{"formula": "rhombohedral GaBiS2", "sg": "R3m", "xc": "ML-r2SCAN shifted to the HSE06 gap + spin-orbit coupling", "threshold energy for direct absorption of 1 per micrometer [eV]": 0.71}
{"formula": "tetragonal Cs2SeBr4Cl2", "sg": "I4/mmm", "xc": "ML-r2SCAN+rVV10 shifted to the HSE06 gap", "threshold energy for direct absorption of 1 per micrometer [eV]": 2.91}
{"formula": "Mg3Al14O24", "sg": "Cm", "xc": "ML-r2SCAN+rVV10 shifted to the HSE06 gap", "threshold energy for direct absorption of 1 per micrometer [eV]": 6.86}
{"formula": "monoclinic Pd2CaO4", "sg": "P2/c", "xc": "ML-r2SCAN+U shifted to the HSE06 gap", "threshold energy for direct absorption of 1 per micrometer [eV]": 1.88}